# Values estimated by a neural network for possibly hypothetical materials (not simulated directly)

Calculations on Fe3B6O10Br (Pnma) with ML-r²SCAN yield an energy separation to the next conduction band of 0.00 eV. With ML-r²SCAN, we obtain for Fe4Nb3Ir (C2/c) a cohesive energy E_c of 5.83 eV/atom. Calculations on Sr2CoSi2 (P4/mbm) with ML-r²SCAN yield a volume-specific absorption cross-section σ_abs/V of a small sphere in H₂O (400–700 nm) of 16.8 μm²/μm³. Calculations on Ba4Ga2Te (I4_1/amd) with ML-r²SCAN yield an elastic modulus (E) of 33.5 GPa.